Machine-learning estimates, not calculations

4H-SiC in P63mc, O_Si-F_i pair | ML-estimated HSE06 | reaction energy gain for O_Si(0) + F_i(-1) → O_Si–F_i(-1): 1.66 eV
wurtzite AlN, lithium replacing an aluminum atom next to substitutional phosphorus on the aluminum sublattice | ML-HSE06 | pair binding energy (Li_Al(-1) + P_Al(+2) → Li_Al–P_Al(+1)): 1.54 eV
theta-Al2O3, complex of an extra Mn atom between lattice sites and one B atom in place of a host Al atom at nearest-neighbour separation | estimated HSE06 | Fermi-level-dependent binding energy at mid-gap: 0.91 eV
wurtzite GaN in P63mc, Ta occupying one Ga site as a nearest neighbour of the Be_Ga substitutional defect | ML-HSE06 | charge-conserving binding energy for Be_Ga(-1) + Ta_Ga(+2) → Be_Ga–Ta_Ga(+1): 1.09 eV
monoclinic HfO2 in P21/c, Ti on Hf's site next to interstitial Cr | ML-estimated HSE06 | binding energy (Fermi level at the conduction band's bottom): -0.26 eV